Machine-learning estimates, not calculations

crystal; symmetry; case; theory; result
monoclinic ZrO2; -; Re on Zr's site next to interstitial Co; ML-estimated HSE06; pair binding energy (Re_Zr(-1) + Co_i(0) → Re_Zr–Co_i(-1)) 0.87 eV
wurtzite ZnO; -; single As atom replacing O adjacent to the F-on-O substitution; surrogate HSE06; pair binding energy at total charge +2 -0.21 eV
2H-AlN; -; complex of lanthanum at an aluminum site and an oxygen interstitial; ML-HSE06; complex binding energy, La_Al(0) + O_i(0) → La_Al–O_i(0) 0.65 eV
hafnon, HfSiO4; -; Zr_Si-V_Si complex; ML-predicted HSE06; binding energy of the neutral pair 0.74 eV
polar orthorhombic HfO2; -; vacancy left by a missing Hf atom with substitutional W on the Hf site as its nearest neighbour; ML-HSE06; complex binding energy with E_F at the host's own trapped hole's level 0.19 eV
zinc-blende InP; -; one Te atom in place of a host P atom and one P atom in an interstitial position on neighbouring sites; surrogate HSE06; fixed-charge binding energy (q = +2) -0.6 eV
Hf0.5Zr0.5O2 in hafnia's polar orthorhombic form, with Hf and Zr in alternate (001) planes; -; carbon on the oxygen site next to strontium substituting for hafnium; surrogate HSE06; binding energy of the +2 complex 1.91 eV
quartz (SiO2); P3221; interstitial Fe atom paired with one Zr atom in place of a host Si atom at nearest-neighbour distance; estimated HSE06; binding energy for Zr_Si(0) + Fe_i(+2) → Zr_Si–Fe_i(+2) 0.42 eV
germanium; -; interstitial F next to interstitial Na; surrogate HSE06; binding energy at E_F = the conduction band's bottom 0.53 eV
wurtzite GaN; -; interstitial C atom in the first coordination shell of interstitial N; ML-HSE06; binding energy of the complex formed via C_i(0) + N_i(0) → C_i–N_i(0) 2.25 eV
2H-MoS2; -; complex of C on the Mo site and interstitial Cl; estimated HSE06; binding energy (positive if they attract) (C_Mo(-1) + Cl_i(+1) → C_Mo–Cl_i(0)) 1.63 eV
zinc-blende GaAs; -; Si_As-Ni_i complex; estimated HSE06; fixed-charge binding energy for Si_As(-1) + Ni_i(+1) → Si_As–Ni_i(0) 0.54 eV
bixbyite In2O3; -; nearest-neighbour configuration of substitutional Sr on the In site and Ta at a site normally held by In; surrogate HSE06; complex binding energy for total charge +2 0.43 eV
silicon; -; Fe_i defect adjacent to substitutional Mg on the Si site; ML-predicted HSE06; reaction energy gain for Mg_Si(-1) + Fe_i(+1) → Mg_Si–Fe_i(0) 1.42 eV
2H-WSe2; P63/mmc; Re_W-Zn_W complex; ML-HSE06; binding energy (attraction positive) for Re_W(+1) + Zn_W(-2) → Re_W–Zn_W(-1) 0.95 eV
ZrSiO4; I41/amd; nearest-neighbor pair of substitutional hafnium on the zirconium sublattice and beryllium substituting for silicon; ML-estimated HSE06; binding energy (attraction positive) for Be_Si(-1) + Hf_Zr(0) → Be_Si–Hf_Zr(-1) 0.16 eV
hexagonal La2O3; -; substitutional Al on the La sublattice next to C substituting for La; surrogate HSE06; binding energy with pair and constituents neutral 0.62 eV
rutile GeO2; -; As_Ge-S_O pair; ML-HSE06; binding energy for As_Ge(+1) + S_O(+4) → As_Ge–S_O(+5) -1.1 eV
θ-Al2O3; -; vacant aluminum site beside silver substituting for aluminum; estimated HSE06; energy released by the reaction Ag_Al(-1) + v_Al(-2) → Ag_Al–v_Al(-3) 0.03 eV
C-type Sc2O3; -; single Ni atom replacing Sc next to the I_O substitutional defect; surrogate HSE06; complex binding energy, I_O(+1) + Ni_Sc(0) → I_O–Ni_Sc(+1) 1.41 eV
4H-SiC; -; Co at a site normally held by Si as a nearest neighbour of Ti on the Si sublattice; surrogate HSE06; binding energy associated with Co_Si(-2) + Ti_Si(0) → Co_Si–Ti_Si(-2) 0.19 eV
h-BN; P63/mmc; Si on B's site next to Sr on B's site; surrogate HSE06; binding energy (positive if they attract) (Si_B(+1) + Sr_B(-1) → Si_B–Sr_B(0)) 1.55 eV
tetragonal rutile SnO2; -; Si on Sn's site next to interstitial Fe; surrogate HSE06; Fermi-level-dependent binding energy at the conduction band's bottom 0.55 eV
SiGe, ordered as zinc blende (the real alloy is random); -; O_Si substitutional defect and the Ta-on-Si substitution side by side; ML-HSE06; pair binding energy (O_Si(0) + Ta_Si(0) → O_Si–Ta_Si(0)) 0.85 eV
β-Ga2O3; C2/m; complex of the N-on-O substitution and Al on the Ga sublattice at nearest-neighbour separation; estimated HSE06; stabilization energy of the pair in Al_Ga(0) + N_O(+4) + h⁺ → Al_Ga–N_O(+5) -0.53 eV
cubic diamond (C); -; Al on C's site next to Zn on C's site; surrogate HSE06; binding energy of the neutral pair 3.99 eV
tetragonal SrTiO3; -; Al on Ti's site next to Zn on Ti's site; ML-HSE06; binding energy of the -3 complex -0.11 eV
Si2N2O; Cmc21; 1NN complex of Se occupying one O site with a single Se atom replacing N; ML-HSE06; charge-conserving binding energy for Se_N(+1) + Se_O(+1) → Se_N–Se_O(+2) -0.25 eV